Estimated by a model fitted to DFT

estimated r2SCAN+rVV10 run on I4/m Ti5Se4(110) on R-3 ZnGeO3(0001) (remark: this method failed a lab check: work of separation) finished: work of separation = 0.79 J/m^2
estimated r2SCAN+rVV10 run on Y2BiO2(101) (I4/mmm)/LaOS(110) (Cmce) junction (remark: this method failed a lab check: work of separation) finished: work of separation = 1.97 J/m^2
estimated r2SCAN+rVV10 run on Na(110) (Im-3m)/Mo3B2(100) (P4/mbm) junction finished: work of separation = 1.54 J/m^2
estimated r2SCAN+rVV10 run on I4/mcm Ta2Ni(110) on Cmcm Ca3VN3(010) (remark: this method failed a lab check: work of separation) finished: work of separation = 2.83 J/m^2
estimated r2SCAN+rVV10 run on P6/mmm AlB2(0001) on Pm-3m RuAl(100) finished: work of separation = 6.58 J/m^2
estimated r2SCAN+rVV10 run on Pt(111) (Fm-3m)/CuAl(001) (C2/m) junction finished: work of separation = 4.23 J/m^2
estimated r2SCAN+rVV10 run on LaZn5(0001) (P6/mmm)/MgH2(101) (P42/mnm) junction (remark: this method failed a lab check: work of separation) finished: work of separation = 1.17 J/m^2
estimated r2SCAN+rVV10 run on Fm-3m Pd(100) on P43212 Cu2S(101) (remark: this method failed a lab check: work of separation) finished: work of separation = 2.35 J/m^2
estimated r2SCAN+rVV10 run on PaAs2(001) (P4/nmm)/KCl(100) (Fm-3m) junction (remark: this method failed a lab check: work of separation) finished: work of separation = 0.28 J/m^2
estimated r2SCAN+rVV10 run on La10Si8O3(10-10) (P6/mmm)/Ti2InN(0001) (P63/mmc) junction finished: work of separation = 2.77 J/m^2
estimated r2SCAN+rVV10 run on P4/nmm TaMoN(001) on P213 RuGe(100) (remark: this method failed a lab check: work of separation) finished: work of separation = 2.06 J/m^2
estimated r2SCAN+rVV10 run on P63/mmc Ru2B3(10-12) on P-6m2 NbN(10-10) finished: work of separation = 3.01 J/m^2
estimated r2SCAN+rVV10 run on Cs(110) (Im-3m)/LaGa2(10-12) (P6/mmm) junction finished: work of separation = 0.76 J/m^2
estimated r2SCAN+rVV10 run on Au(111) on MgCO3(10−14) (calcite structure) (remark: this method failed a lab check: a work of adhesion's change between two substrates) finished: work of separation = 0.45 J/m^2
estimated r2SCAN+rVV10 run on NbAs(103) (I41md)/Gd2O3(110) (Ia-3) junction (remark: this method failed a lab check: work of separation) finished: work of separation = 1.34 J/m^2
estimated r2SCAN+rVV10 run on V5Si3(110) (I4/mcm)/LaZn5(11-21) (P6/mmm) junction finished: work of separation = 3.16 J/m^2